# Machine-learning estimates for real and hypothetical materials (not simulated directly)

When a-Si₀.₇₄Zn₀.₂₆O₀.₄₀₁N₀.₈₉₃ is calculated with ML-r2SCAN+rVV10 (remark: a learned potential made the glass), the formation energy is -1.42 eV/atom.
When Sn₈NiMnAs₇ (space group No. 186) is calculated with ML-r2SCAN+rVV10, quasi-harmonic to first order, the mean linear thermal expansion at 300 K by r2SCAN is 7.7 10⁻⁶/K.
When monolayer SnS2 on Mg(0001) is calculated with ML-r2SCAN+rVV10 with HSE06 band edges (remark: this method failed a lab check), the electron barrier is 0.50 eV.
We ran an ML model of a dielectric-dependent hybrid+SOC on the KNb₀.₅Ta₀.₅O₃–LaSc₀.₇₅Al₀.₂₅O₃ heterointerface (substrate: KNbO₃(001)) (remark: this method failed a lab check) and found that its electron barrier from the first layer into the second is 3.05 eV.
We ran ML-r2SCAN+rVV10 on bilayer TiOsSe4 (remark: this method failed a lab check) and found that its work of separation is 0.357 J/m².
When the (11-2) surface of Ba2Cu2US5 (space group C2/m) (from the bulk band edges) is calculated with ML-HSE06, the ionization energy is 4.76 eV.
We ran ML-HSE06 on the (001) face of W₃Sr₅O₁₄ (space group No. 9) (from the bulk band edges) and found that its ionization energy is 5.41 eV.
We ran ML-RPBE on the (150) surface of Ba3Mn2O (space group Cmcm) and found that its adsorption energy of CO by RPBE is -1.16 eV.